# Neural-network predictions for known or invented materials (not first-principles results)

Calculations on Hf0.79Ti0.21Ox glass with ML-r2SCAN+rVV10 (remark: a learned potential made the glass) yield a mean cation coordination number of 6.3. With ML-DFT (r2SCAN), we obtain for Mo2BiAgO8 (I-4) a maximum thickness-shear-mode (TSM) coupling coefficient k² of 7 %.